compound	space group	theory	visible light transmission (VLT) through a 10 nm film [%]
BaSr7Mg10Pd3	P6/mmm	ML-r2SCAN	49.0
Hf5TaSc6	C2/m	ML-r2SCAN	29.4
VNiCuZn	P4mm	ML-r2SCAN	21.2
Ga2Ag5Hg2Au	Cmcm	ML-r2SCAN	23.9
Sc4InSnN2	P-6m2	ML-r2SCAN	32.6
Ba3SrCa2Pt2Rh	Pmn21	ML-r2SCAN+rVV10	41.8
Y3Al2Ge9	Immm	ML-r2SCAN	14.7
SrPd3AuBi	P-6m2	ML-r2SCAN	29.9
MgFe5Ag4	P4/mmm	ML-r2SCAN	31.2
La2FPt4Sn3	Pmm2	ML-r2SCAN	37.0
CoAlAs2	P-3m1	ML-r2SCAN	27.0
YSc2Al6	P6/mmm	ML-r2SCAN	21.5
ScTiSn2	Pnma	ML-r2SCAN	24.6
Zr2Ru5AlP2	P4/mbm	ML-r2SCAN	18.6
SrCaBa2Rh	P4/mmm	ML-r2SCAN	42.1
IrMn2	Cmcm	ML-r2SCAN	13.9